Surrogate-model predictions

## PdHg(101) [P4/mmm]/BiVO4(11-1) [C2/c] interface
ML-predicted r2SCAN+rVV10 results
remark: this method failed a lab check: work of separation
work of separation: 0.69 J/m²

## P63/mmc RhTe(10-10) on I4/mmm Ba2PbO4(001)
ML-predicted r2SCAN+rVV10 results
remark: this method failed a lab check: work of separation
work of separation: 0.52 J/m²

## ZrGe2(010) [Cmcm]/SrAgP(10-10) [P63/mmc] interface
ML-predicted r2SCAN+rVV10 results
remark: this method failed a lab check: work of separation
work of separation: 1.24 J/m²

## GeO2(110) [P42/mnm]/SnTe(110) [Fm-3m] interface
ML-predicted r2SCAN+rVV10 results
work of separation: 0.71 J/m²